A fitted model's guesses for materials that may not exist.

monoclinic SrCoSeO6 [C2] / ML-r2SCAN+U and HSE06 / low-frequency dielectric constant 11
Sn(100) contact to single-layer BiOI / ML-r2SCAN+rVV10 with HSE06 band edges (remark: this method failed a lab check) / φ_Bn -0.3 eV